Neither calculated nor measured, every value below is a machine-learned model's estimate of what the named method would find. Some random noise has been added.

The estimated r2SCAN segregation energy per dopant atom for the Zr_i defect at the junction of NbN and Ge(110) (remark: an idealized interface) is -4.08 eV.
With estimated r2SCAN+rVV10, the work of separation (relaxed separated slabs minus the joined interface, per unit area, with the impurity on its preferred side) for RuAl(110) on Y-ended YB2(11-21) (aluminium diboride structure) with N at a coverage of 0.50 ML trapped beneath the film (remark: this method has passed no lab check, and failed one on pairs that react) is 1.7 J/m2.
According to estimated HSE06, the pair stabilization energy (energy saved by combining two neutral defects into a neutral complex) for the nearest-neighbour configuration of substitutional Hf on the Ge site and a vacancy in germanium equals 2.71 eV.
For the Ti interstitial at an interface site in the Ni2Ge/Si(110) stack (remark: an idealized interface), the estimated r2SCAN interfacial segregation energy is -2.48 eV.
For Pb(111) bonded to scheelite-type CaMoO4(112) with 6.7 atoms of Cl per square nanometre in between (remark: not checked against measurements), the work of separation expected from estimated r2SCAN is 0.5 J/m2.
Using estimated HSE06, we find that the pairwise binding energy for the first-neighbour pair formed by the Nb_i defect and B at a site normally held by Ge in SiGe, ordered as zinc blende (the real alloy is random) (remark: all defects neutral) is about 1.14 eV.
The entry for a single H atom replacing O next to the As_O substitutional defect in CeO2 records the estimated HSE06 defect-pair binding energy (all species neutral, positive for attraction) as about -0.2 eV.
Result for a single Ca atom replacing Si with the C vacancy as its nearest neighbour in 4H-SiC (remark: all defects neutral), estimated HSE06 level, pairwise binding energy: 4.8 eV.
The table lists the estimated HSE06 binding energy (separated minus paired, all defects neutral) for substitutional Fe in the first coordination shell of an interstitial Pt atom in silicon as 1.76 eV.
